Output of a DFT surrogate for real and hypothetical materials (not simulated directly):

crystal & space group & case & functional & remark & result \\
\hline
a-Si$_{0.75}$K$_{0.14}$Na$_{0.11}$O$_{1.625}$ & - & - & ML-r2SCAN+rVV10 & a learned potential made the glass & modulus of elasticity 49 GPa \\
NOF & Pnma & at 300 K & ML-r²SCAN & - & isotopically pure lattice thermal conductivity 1.8 W m-1 K-1 \\
a-B$_{0.63}$P$_{0.31}$Ti$_{0.06}$O$_{1.84}$ & - & - & ML-r2SCAN+rVV10 & a learned potential made the glass & formation energy per atom -2.5 eV atom⁻¹ \\
cubic Ga$_{6}$BAs$_{7}$ & P$\bar{4}$3m, cubic & - & ML-r2SCAN+rVV10 & - & predicted band gap 0.9 eV \\
In (110) [I4/mmm] on a TaBO$_{4}$ (110) [I4$_{1}$/amd] substrate & - & - & ML-r2SCAN+rVV10 with HSE06 band edges & this method failed a lab check & n-type barrier height 0.8 eV \\
Li2SiSe3 & P212121 & (010) surface, from the bulk band edges & ML-r²SCAN & - & ionisation energy 6.1 eV \\
In$_{0.6875}$Ga$_{0.3125}$As$_{0.6875}$Sb$_{0.3125}$/Al$_{x}$Ga$_{1-x}$Sb (x = 0.0625) heterostructure, strained to GaAs$_{0.3125}$Sb$_{0.6875}$ (110) & - & - & ML-HSE06 + spin-orbit coupling & this method failed a lab check & E$_{v}$(In$_{0.6875}$Ga$_{0.3125}$As$_{0.6875}$Sb$_{0.3125}$) - E$_{v}$(Al$_{0.0625}$Ga$_{0.9375}$Sb) -0.3 eV \\
amorphous As83Zr17 oxynitride with 20% N & - & - & ML-r2SCAN+rVV10 & a learned potential made the glass & mass density 4.5 g/cm3 \\
tetragonal Hf$_{8}$GeSi$_{7}$ & I4/mmm, tetragonal & interchange of one Ge atom and one Si atom, charge: 0 & ML-r²SCAN & - & energy required to interchange two atoms on nearby lattice sites -0.1 eV \\
a-Ca$_{0.52}$Zr$_{0.48}$O$_{1.48}$ & - & - & ML-r2SCAN with HSE06's shift & a learned potential made the glass; this method failed a lab check & predicted band gap energy by the Tauc method 5.3 eV \\
CsSrSb & P4/nmm & - & ML-r2SCAN+rVV10 & - & B$_{0}$ 17 GPa \\
amorphous Zr43Si36Al21 oxide & - & - & ML-r2SCAN with HSE06's shift & a learned potential made the glass; this method failed a lab check & predicted band gap energy by the Tauc method 5.5 eV \\
Zn2Sn2As3P & C2 & - & ML-HSE06 & - & predicted band gap 1.0 eV \\
orthorhombic Ge$_{2}$ON$_{2}$ (012) surface & Pmma, orthorhombic & - & ML-RPBE & - & ΔE_H (RPBE) -0.7 eV \\
tetragonal Be$_{2}$FeMn & P4/mmm, tetragonal & - & ML-GGA-PBEsol & - & resistivity ρ at 300 K 14 μΩ-cm \\
monoclinic Bi$_{2}$Ba$_{2}$O$_{2}$Se$_{3}$ (20$\bar{1}$) surface & C2/m, monoclinic & from the bulk band edges & ML-HSE06 & - & ionisation energy 5.1 eV \\
berlinite-structured AlPO$_{4}$ (10$\bar{1}$2) with a Sb (0001) overlayer & - & - & ML-r2SCAN+rVV10 with HSE06 band edges & - & n-type barrier height 2.6 eV \\
amorphous Cu73W17Ni6Si4 & - & - & ML-r²SCAN & a learned potential made the glass & formation energy per atom 0.2 eV atom⁻¹ \\
PtS2 & P-3m1 & neutral S vacancy, S-rich & ML-HSE06+D3 & - & formation energy 2.1 eV \\
La3BiO6 & Cmc21 & La migration by the vacancy mechanism, charge: 3, path: the easiest & ML-HSE06 on a learned potential's paths & - & migration energy barrier 1.6 eV \\
ZrO$_{2}$ (111) (baddeleyite type) with a Sn (100) overlayer & - & - & ML-r2SCAN+rVV10 with HSE06 band edges & - & n-type barrier height 1.2 eV \\
cubic Cd$_{3}$MgTe$_{4}$ & P$\bar{4}$3m, cubic & - & ML-r2SCAN+rVV10 & - & direction-averaged coefficient of linear thermal expansion (CLTE) at room temperature 5 ppm/°C \\
CdInGaSe4 & I-4 & (100) surface & ML-r²SCAN & - & ionisation energy 6.1 eV \\
ZnAsO3 & P1 & - & ML-HSE06 & - & predicted band gap 4.5 eV \\